Estimates for ideal, clean interfaces

We ran surrogate r²SCAN+rVV10 on cubic RuAl(111) on a cubic YbHg(110) substrate and found that its work of interfacial separation is 3.11 J/m².
When cubic TbN(100) on a tetragonal Na2HgO2(001) substrate is calculated with surrogate r²SCAN+rVV10, the work of interfacial separation is 1.55 J/m².
We ran surrogate r²SCAN+rVV10 on Fm-3m ZrN(100) on Cc BiScO3(010) (remark: this method failed a lab check: work of separation) and found that its work of interfacial separation is 2.49 J/m².
We ran surrogate r²SCAN+rVV10 on cubic Cu3NbSe4(110) on a cubic Li2Te(110) substrate and found that its work of interfacial separation is 0.63 J/m².
When orthorhombic TiSi(001) on a cubic HfW2(100) substrate is calculated with surrogate r²SCAN+rVV10, the work of interfacial separation is 3.87 J/m².
We ran surrogate r²SCAN+rVV10 on cubic Cu(111) on an orthorhombic CaNb2O4(010) substrate (remark: this method failed a lab check: work of separation) and found that its work of interfacial separation is 1.36 J/m².
When P-3m1 SnS2(0001) on I-42d CuAlS2(101) is calculated with surrogate r²SCAN+rVV10, the work of interfacial separation is 0.26 J/m².
We ran surrogate r²SCAN+rVV10 on orthorhombic CaTi2O4(010) on a cubic Cu(100) substrate and found that its work of interfacial separation is 2.02 J/m².
We ran surrogate r²SCAN+rVV10 on cubic YAg(110) on a cubic V(111) substrate and found that its work of interfacial separation is 3.06 J/m².
When Im-3m Nb(100) on P4/mmm MnPd(001) is calculated with surrogate r²SCAN+rVV10, the work of interfacial separation is 4.06 J/m².
We ran surrogate r²SCAN+rVV10 on orthorhombic Cr3C(010) on a cubic GaAs(110) substrate (remark: this method failed a lab check: work of separation) and found that its work of interfacial separation is 3.17 J/m².
We ran surrogate r²SCAN+rVV10 on hexagonal PdTe(10-10) on a cubic InAs(100) substrate (remark: this method failed a lab check: work of separation) and found that its work of interfacial separation is 0.68 J/m².
When monoclinic Ga2Se3(010) on a rhombohedral LaAlO3(10-14) substrate is calculated with surrogate r²SCAN+rVV10, the work of interfacial separation is 0.84 J/m².
We ran surrogate r²SCAN+rVV10 on Fm-3m K2S(110) on Pnma MoO3(100) and found that its work of interfacial separation is 0.51 J/m².
We ran surrogate r²SCAN+rVV10 on cubic Ni(111) on a cubic VTc(110) substrate and found that its work of interfacial separation is 5.36 J/m².
We ran surrogate r²SCAN+rVV10 on Fd-3m LaRu2(100) on Cmc21 Bi2GeO5(110) (remark: this method failed a lab check: work of separation) and found that its work of interfacial separation is 2.92 J/m².
We ran surrogate r²SCAN+rVV10 on cubic Ti3InN(111) on a cubic Ni(100) substrate and found that its work of interfacial separation is 4.76 J/m².
When cubic HgPo(110) on a tetragonal Ba2ZrO4(001) substrate is calculated with surrogate r²SCAN+rVV10 (remark: this method failed a lab check: work of separation), the work of interfacial separation is 0.61 J/m².
We ran surrogate r²SCAN+rVV10 on the Ru(0001)/Y-terminated YB2(0001) interface (remark: this method has passed no lab check, and failed one on pairs that react) and found that its work of separation (WoS) is 3.82 J/m².
When P6222 NbGe2(0001) on R-3m LiPb(10-11) is calculated with surrogate r²SCAN+rVV10, the work of interfacial separation is 1.55 J/m².
We ran surrogate r²SCAN+rVV10 on tetragonal RuO2(100) on a tetragonal PrOBr(001) substrate (remark: this method failed a lab check: work of separation) and found that its work of interfacial separation is 0.32 J/m².
When cubic TiC(100) on a tetragonal RbN3(001) substrate is calculated with surrogate r²SCAN+rVV10 (remark: this method failed a lab check: work of separation), the work of interfacial separation is 1.12 J/m².
When cubic HoTe(100) on a tetragonal Mo2N(001) substrate is calculated with surrogate r²SCAN+rVV10, the work of interfacial separation is 2.29 J/m².
When cubic LuIr2(100) on a cubic Nb3Ge(100) substrate is calculated with surrogate r²SCAN+rVV10, the work of interfacial separation is 5.27 J/m².